Output of a DFT surrogate (not simulated directly).

Formula & Symmetry & Theory & Remark & Result \\
\hline
Co on AlGaSb2(001) & - & ML-r²SCAN & - & interface energy 1.56 J/m² \\
(100) Ga$_2$OSb surface & C2/c & ML-r²SCAN & - & surface energy 0.24 J/m² \\
CdAsP & Cm & ML-r2SCAN+rVV10 & - & shear modulus 25.3 GPa \\
Pa$\bar{3}$ PdSb$_2$ (100) on Pca2$_1$ HfO$_2$ (100), fit 2 & - & ML-r2SCAN+rVV10 with HSE06 band edges & this method failed a lab check & electron barrier 2.11 eV \\
P-3m1 Hf2N2S(01-11) on P43212 ZnP2(001) & - & ML-r2SCAN+rVV10 with HSE06 band edges & - & valence offset (film less substrate) -0.25 eV \\
Lu$_2$ZnO$_4$ & Pnma & ML-r2SCANh & without LO-TO splitting & highest zone-center phonon frequency 715 cm⁻¹ \\
a-Si$_{0.65}$Ta$_{0.27}$Bi$_{0.08}$O$_x$ & - & ML-r2SCAN+rVV10 & a learned potential made the glass & density 4.18 g/cm³ \\
BaCaPAt & R$\bar{3}$m & ML-r2SCAN+rVV10 & - & formation energy -1.58 eV per atom \\